Estimates, from a fitted model

For each compound: ML-estimated elastic constant C44 [GPa]; ML-estimated fusion temperature [K]; ML-estimated energy of formation [eV/atom]
Lu3Si4B10Au29 39.3, 1215, -0.10
Ag3Co2I7 7.2, 661, -0.30
EuDy4Al8 (I4/mmm, tetragonal) 48.5, 1571, -0.50
Ti0.51V0.49 39.2, 1697, -0.02
Rb2IBr3 3.66, 590, -1.4
AlCu2Co (Fm-3m, cubic) 107, 1322, -0.21
Ga2Be3Li6Na2H20 19.0, 637, -0.23
SnVMnSmO7 54, 1495, -2.6
BaAl2S4 (barium thioaluminate) 19.8, 1621, -1.8
Ti0.49Fe2.51O4 58, 1665, -2.0
Cs2AgBiF6 13.4, 947, -2.4
AgCr2K3SO11 11.5, 783, -1.8
Cd0.85Hg0.15Se 14.4, 1366, -0.65
Ta3Sb7 76, 1636, -0.23
MnCa2Ge2 40.7, 1466, -0.58
Cu0.97Au0.03 75, 1296, -0.01